However they are worded, all statements below give machine-learned estimates of the named method's results, not calculations or measurements. Some random noise has been added.

ML-HSE06 | one Ru atom in an interstitial position and the Ni_Be substitutional defect side by side in BeO (P63mc) | binding energy (drop in energy from two distant neutral defects to one neutral pair) | about 2.12 eV
ML-HSE06 | a pair of adjacent defects in HfZrO4 comprising a single Li atom replacing Hf and the Sc interstitial | binding energy (cost of moving the two defects far apart, all species neutral) | 9.1 eV
The interface segregation energy obtained with ML-r2SCAN for the amorphous Ta0.8B0.2O2.3/Si3Ge(001) heterointerface hosting an extra Ta atom between lattice sites (remark: an idealized interface; a learned potential made the glass) is 0.1 eV.
ML-HSE06 predicts the pair binding energy (neutral charge states, negative if unbound) for an added S atom on top of the layer immediately neighbouring an extra Nb atom on the monolayer in monolayer WSe2 to be 2.7 eV.
The ML-r2SCAN value of the segregation energy (negative when the best interface site is more stable than a site inside the semiconductor) for substitutional Bi at the interface of amorphous Si0.7Ge0.3O2 on Si(001) (remark: an idealized interface; a learned potential made the glass) is -0.8 eV.
The ML-r2SCAN number for the interfacial dopant segregation energy of the Nb3In/Si(111) interface with a single Al atom replacing Si (remark: an idealized interface) is -1.3 eV.
[ML-HSE06] The pair binding strength (energy by which the neutral pair lies below its separate neutral constituents) for a single Sn atom replacing Ga in the first coordination shell of the Sb monovacancy in GaSb (F-43m) is 1.9 eV.
ML-HSE06 puts the pair dissociation energy (energy needed to split the neutral pair into isolated neutral defects) for La2O3 (P-3m1) containing substitutional C on the La site and Cl at a site normally held by O as nearest neighbours at about 0.24 eV.
The ML-HSE06 data give the binding energy for the nearest-neighbour pair of the S vacancy and one Re atom in place of a host Zn atom in zinc-blende ZnS (remark: all defects neutral) as about 1.30 eV.
We report the ML-r2SCAN+rVV10 interfacial work of separation for the TiN(001)/rhenium diboride-type ReB2(11-20) stack with F at a dose of 8.0e14 cm^-2 between the layers (remark: this method has passed no lab check, and failed one on pairs that react) as about 1.0 J/m².
The value we adopt for the ML-HSE06 neutral-pair binding energy (positive when the pair is more stable than its separate neutral parts) of In on the Si sublattice adjacent to the N-on-Si substitution in silicon is about 2.2 eV.
ML-r2SCAN | an extra Mn atom between lattice sites at the interface between Hf5Ge3 and SiGe(110) (remark: an idealized interface) | interface segregation energy (lowest-energy interface site minus semiconductor bulk site) | about -1.9 eV
For the Bi-on-O substitution paired with one Pt atom in an interstitial position at nearest-neighbour distance in rhombohedral LaAlO3 (remark: all defects neutral), we find the ML-HSE06 defect-pair binding energy to be 4.5 eV.
With the ML-HSE06 functional, the incremental binding energy (separate cluster and interstitial minus the combined complex, all neutral) for the W_i defect held at a vacancy whose nearest neighbours include two Bi in germanium works out to 2.0 eV.
For one Sb atom in place of a host Ge atom at the plane of contact between amorphous Sc0.9Si0.1O1.55 and Ge(001) (remark: an idealized interface; a learned potential made the glass), we find the ML-r2SCAN dopant segregation energy (best interface site relative to the semiconductor interior, negative if the interface is preferred) to be about -0.3 eV.
In the ML-HSE06 description of SiGe, ordered as zinc blende (the real alloy is random) with Cr on the Ge sublattice sitting right next to Sb occupying one Ge site, the defect binding energy (pair and separate parts all uncharged, positive means bound) is 1.18 eV.
ML-r2SCAN segregation energy per dopant atom for the W5Si3/Si(111) interface with an extra Ru atom between lattice sites (remark: an idealized interface): -2.86 eV.
The ML-r2SCAN+rVV10 prediction for the work of separation (relaxed separated slabs minus the joined interface, per unit area, with the impurity on its preferred side) of the Ru(0001)/O-ended delafossite-type PdCoO2(0001) stack with Al at a dose of 6.3e14 cm^-2 between the layers (remark: this method has passed no lab check, and failed one on pairs that react) is 3.6 J/m².
